Datasheet — BaPtS3
ML-estimated Young's modulus ........ 66 GPa
Reminder to self: ML-estimated Young's modulus of Ni0.3Pd0.7 = 161 gigapascals.